Neural-network predictions for materials that may not exist

Calculations on Dy on Ge's site in K3Ge(OH)S3·H2O (P-1) with ML-DFT-HSE06 (remark: further charges may be stable; 4f levels left out) yield a transition level above valence band (0/-1) of 1.4 eV.
Calculations on P vacancy in Tl2BiPS6 (Immm) with ML-DFT-r2SCAN (remark: further charges may be stable) yield a transition level above valence band (0/-1) of 1.2 eV.